Estimated by a model fitted to DFT

ML-estimated r2SCAN+rVV10 predicts that tetragonal In (001) on orthorhombic Ir<sub>2</sub>Si (001) has a work of separation of 2.6 J/m².

ML-estimated r2SCAN+rVV10 predicts that cubic CeO<sub>2</sub> (110) on orthorhombic BaB<sub>2</sub>Se<sub>6</sub> (001) has a work of separation of 0.4 J/m².

ML-estimated r2SCAN+rVV10 predicts that I4/mcm Fe2B(211) on P21/m TaS3(10-2) has a work of separation of 1.6 J/m².

ML-estimated r2SCAN+rVV10 predicts that cubic TiN (100) on hexagonal YbSi<sub>2</sub> (10-11) has a work of separation of 1.2 J/m².